- Mn6V3SbP2O18 [P-1]: ML-r2SCAN+U and HSE06 ion-clamped dielectric constant 3.79
- Nb5 Se8 Ta1 [C2/m, monoclinic]: ML-DFT-r2SCAN ωp 1.75 eV
- LaGaO3–LaScO3 heterointerface on SrTiO3(001): an ML model of a dielectric-dependent hybrid + spin-orbit coupling (remark: this method failed a lab check) VBO (first layer relative to the second layer) -0.14 eV
- In0.75Al0.1875Ga0.0625P–In0.6875Ga0.3125As0.3125P0.6875 heterointerface on AlSb(001): ML-HSE06 + spin-orbit coupling (remark: this method failed a lab check) VBO (first layer relative to the second layer) -0.21 eV
- YMgV6O16 [P63/m], (10-11) surface, from the bulk band edges: ML-DFT-HSE06 ionization energy 7.19 eV
- As1 In2 P1 [P-4m2, tetragonal], oxygen dopant on a phosphorus site, at the chemical potential limit most favorable to the defect: ML-r2SCAN+rVV10 with HSE06 band edges (remark: further charges may be stable) formation energy with the Fermi level at midgap 1.53 eV
- B2 F5 Rb3 S1 Se2 [P-1, triclinic]: ML-r2SCAN+rVV10 ΔHf -2.31 eV atom⁻¹
- Ga3In/SiO2 gate stack: ML-DFT-r2SCAN (remark: a learned potential made the glass) work of separation W_sep without relaxation 0.15 J m-2
- amorphous Ta65Sb25Y10 oxide: ML-DFT-r2SCAN (remark: a learned potential made the glass) energy of formation (E_form) -2.72 eV atom⁻¹
- Zr2Sc3Ni4Ru [P4/mmm], (001) surface: ML-DFT-r2SCAN work function Φ 3.98 eV
- GeSi2Te4S2 [I-42d]: ML-DFT-r2SCAN (remark: without LO-TO splitting) top zone-centre optical mode 501 cm⁻¹
- LaAl2B28 [P1]: ML-DFT-r2SCAN ΔHf -0.15 eV atom⁻¹
- Ag1 I4 Y1 [Cmmm, orthorhombic], (100) face: ML-DFT-r2SCAN ionization energy 6.13 eV
- amorphous Fe81B15Co4: ML-DFT-r2SCAN (remark: a learned potential made the glass) density 7.48 g/cm³
- La3MnInS7 [P63], at 300 K: ML-DFT-r2SCAN lattice thermal conductivity κl in the absence of isotopic disorder 1.39 W/(m·K)
- K21Rb3In8Te24 [P21/c]: ML-DFT-r2SCAN isotope-pure κph at T = 300 K, averaged over directions (BTE, r2SCAN) 0.260 W/(m·K)
- Cs1 Mg4 P3 [P4/mmm, tetragonal]: ML-DFT-r2SCAN (remark: without LO-TO splitting) top zone-centre optical mode 372 cm⁻¹
- Cs1 In1 Sb4 [Pnma, orthorhombic], Cs and In on each other's sites, charge: 0: ML-r2SCAN+rVV10 energy cost of swapping two nearby atoms 2.57 eV
- Ga3 In1 N4 [Cm, monoclinic], migration of the nitrogen vacancy, ion charge: -3, path: the easiest: ML-r2SCAN on a learned potential's paths migration energy ΔEm 2.13 eV
- Ti5Fe4Te3As8 [R-3m], (11-20) surface: ML-r2SCAN+D4 surface energy 0.92 J m-2
- MgP3Te [P21], Ge on P's site, in the growth that favours it most: ML-r2SCAN with HSE06 band edges (remark: further charges may be stable) formation energy with the Fermi level at midgap 0.72 eV
- stack of two PS2 monolayers: ML-r2SCAN+rVV10 (remark: this method failed a lab check) work of separation W_sep 0.247 J m-2
- Th2ReSi3 [P63/mmc]: ML-r2SCAN+rVV10 predicted VBM–CBM gap 0.00 eV
- a-SiSbTeSe (atomic ratio Si:Sb:Te:Se = 19:4:52:25): ML-r2SCAN+D3 (remark: a learned potential made the glass) energy of formation (E_form) -0.08 eV atom⁻¹